# Surrogate-model predictions

When Li$_4$NbO$_5$ [I4/m] is calculated with ML-GGA-PBEsol, the incompressibility is 93 GPa.